Machine-learning estimates, not calculations

c-Si, chlorine-hydrogen pair (Cl_i–H_i) by estimated HSE -> E_b (neutral pair from neutral constituents, energy cost of separating the pair) 2.15 eV
C (Fd-3m), tellurium-carbon pair (Te_C–C_i) by ML-estimated HSE -> E_b (neutral pair from neutral constituents, energy cost of separating the pair) 5.04 eV